Properties predicted by machine learning for possibly hypothetical materials (not first-principles results).

With ML-r²SCAN, we obtain for BaLa2MoO6 (P21) a hole eff. mass of 11.2 m0.
With ML-HSE, we obtain for GaHCl2 (C2/c) a predicted VBM–CBM gap of 5.89 eV.
With ML-r²SCAN+rVV10 with HSE06 band edges, we obtain for the SiO₂ (100) (P4₁2₁2)/RbO (011) (Immm) interface, fit 2 a band offset VBM(SiO₂) − VBM(RbO) of -4.02 eV.
With ML-r²SCAN, we obtain for Au₂MgPd₆ (P4₂/mnm) a predicted VBM–CBM gap of 0.00 eV.
With ML-r²SCAN, we obtain for BaMo₂P₂ (I4/mmm) (remark: without LO-TO splitting) a top zone-centre optical mode of 364 1/cm.
With ML-RPBE, we obtain for the (118) facet of HfPt₂ScSr (I-4m2) an energy of adsorption of CO (GGA-RPBE) of -2.03 eV.
With ML-r²SCAN, we obtain for FeNi₂Pt₅ (P422) a plasma frequency of 4.87 eV.
Calculations on a film of Al₃Ca on a-SiO₂ with ML-r²SCAN (remark: a learned potential made the glass) yield an ideal work of separation with unrelaxed surfaces of 1.60 J m⁻².
With ML-r²SCAN+rVV10, we obtain for Cs2Li2SiSe4 (P-1) a shear modulus of 10.2 GPa.
Calculations on the (151) surface of Ag8In2Ga (C2/m) with ML-r²SCAN yield a work function of 4.37 eV.
Calculations on KNaO₄Se (I-4) with ML-HSE (remark: without LO-TO splitting) yield a top zone-centre optical mode of 876 1/cm.
Calculations on Au₂InZn₅ (I4/mmm) with ML-r²SCAN yield a plasma frequency of 8.16 eV.
With ML-HSE06+SOC, we obtain for the GaSb/In₀.₁₈₇₅Ga₀.₈₁₂₅As₀.₃₇₅Sb₀.₆₂₅ heterojunction, pseudomorphic on InAs₀.₈₁₂₅Sb₀.₁₈₇₅(001) (remark: this method failed a lab check) a band offset VBM(GaSb) − VBM(In₀.₁₈₇₅Ga₀.₈₁₂₅As₀.₃₇₅Sb₀.₆₂₅) of 0.07 eV.
Calculations on Br₆HfMg (R3) with ML-r²SCAN+U+rVV10 yield a conduction-band effective mass of 3.4 m0.
With ML-r²SCAN+rVV10, we obtain for glassy Si-Al-Ca-O-N (cation ratio Si:Al:Ca = 55:25:20, N/(N+O) = 0.13) (remark: a learned potential made the glass) a density (d) of 2.71 g/cc.
Calculations on SrWNiAs2 (I-4m2) with ML-r²SCAN yield an enthalpy of formation of -0.52 eV atom⁻¹.